Estimated by a model fitted to DFT

ML-estimated r²SCAN+rVV10 run on NbSe₃ (001)/ZrSiSe (001) finished: work of separation = 0.31 J/m²
ML-estimated r²SCAN+rVV10 run on Yb (111)/NaI (100) (remark: this method failed a lab check: work of separation) finished: work of separation = 0.33 J/m²
ML-estimated r²SCAN+rVV10 run on MoC (10-11)/TiAl₃ (101) finished: work of separation = 3.54 J/m²
ML-estimated r²SCAN+rVV10 run on Fd-3m ZnGa2O4(110) on F-43m BAs(110) finished: work of separation = 1.97 J/m²
ML-estimated r²SCAN+rVV10 run on BeTe (110)/PtP₂ (110) finished: work of separation = 1.55 J/m²
ML-estimated r²SCAN+rVV10 run on KMgH₃ (110)/YScO₃ (100) finished: work of separation = 2.06 J/m²
ML-estimated r²SCAN+rVV10 run on Pm-3m Cu3Au(100) on I4/mcm CuAl2(101) finished: work of separation = 3.06 J/m²
ML-estimated r²SCAN+rVV10 run on TiB₂ (0001)/AgI (111)A (remark: this method failed a lab check: work of separation) finished: work of separation = 2.02 J/m²
ML-estimated r²SCAN+rVV10 run on ZrAl₃ (101)/cubic HfO₂ (110) (remark: this method failed a lab check: work of separation) finished: work of separation = 1.58 J/m²
ML-estimated r²SCAN+rVV10 run on ErMg (100)/Cu₂HgGeS₄ (001) (remark: this method failed a lab check: work of separation) finished: work of separation = 4.22 J/m²
ML-estimated r²SCAN+rVV10 run on GeSe (100)/CaTiO₃ (010) finished: work of separation = 0.54 J/m²
ML-estimated r²SCAN+rVV10 run on GdInO₃ (10-10)/ZnCl₂ (010) finished: work of separation = 1.29 J/m²
ML-estimated r²SCAN+rVV10 run on Fm-3m Rh(100) on P-6m2 MoC(11-20) finished: work of separation = 4.92 J/m²
ML-estimated r²SCAN+rVV10 run on Be (10-11)/rhombohedral Ga₂O₃ (01-12) (remark: this method failed a lab check: work of separation) finished: work of separation = 2.45 J/m²
ML-estimated r²SCAN+rVV10 run on Y₂C₃ (100)/AlNbO₄ (001) (remark: this method failed a lab check: work of separation) finished: work of separation = 1.49 J/m²
ML-estimated r²SCAN+rVV10 run on ZrGe (110)/HfW₂ (100) finished: work of separation = 4.07 J/m²
ML-estimated r²SCAN+rVV10 run on Pd (111)/Nb₃Si₂ (100) finished: work of separation = 4.49 J/m²
ML-estimated r²SCAN+rVV10 run on P21/m V2O5(001) on R-3c FeBO3(10-14) finished: work of separation = 0.34 J/m²
ML-estimated r²SCAN+rVV10 run on CdSiAs₂ (101)/AlAs (110) finished: work of separation = 0.75 J/m²
ML-estimated r²SCAN+rVV10 run on NdRhO₃ (001)/InF₃ (01-12) finished: work of separation = 1.61 J/m²
ML-estimated r²SCAN+rVV10 run on Fm-3m Au(100) on P4/nmm ZrS(001) finished: work of separation = 1.08 J/m²
ML-estimated r²SCAN+rVV10 run on CuZn(110) on ZnGa2O4(001) (spinel structure) (remark: this method failed a lab check: a work of adhesion's change between two substrates) finished: work of separation = 1.06 J/m²
ML-estimated r²SCAN+rVV10 run on Co₂Si (001)/FeNi (100) finished: work of separation = 5.45 J/m²
ML-estimated r²SCAN+rVV10 run on Ti₆O (0001)/WB₂ (0001) finished: work of separation = 7.72 J/m²
ML-estimated r²SCAN+rVV10 run on YPt₂ (110)/HoTl (110) finished: work of separation = 3.11 J/m²
ML-estimated r²SCAN+rVV10 run on Bi (0001)/GeO₂ (100) (rutile structure) interface (remark: this method failed a lab check: a work of adhesion's change between two substrates) finished: work of separation = 0.34 J/m²
ML-estimated r²SCAN+rVV10 run on Ba₃GeO (010)/BaO (100) finished: work of separation = 0.68 J/m²
ML-estimated r²SCAN+rVV10 run on Zr₂Si (101)/Rh (111) finished: work of separation = 4.84 J/m²
ML-estimated r²SCAN+rVV10 run on TiSi (210)/InTaO₄ (010) (remark: this method failed a lab check: work of separation) finished: work of separation = 1.79 J/m²
ML-estimated r²SCAN+rVV10 run on TaSb₂ (001)/hexagonal Co (0001) finished: work of separation = 3.74 J/m²
ML-estimated r²SCAN+rVV10 run on LaRh (010)/TlBiS₂ (0001) (remark: this method failed a lab check: work of separation) finished: work of separation = 0.75 J/m²
ML-estimated r²SCAN+rVV10 run on Sr₃Sn₂O₇ (100)/PdSe₂ (001) finished: work of separation = 0.5 J/m²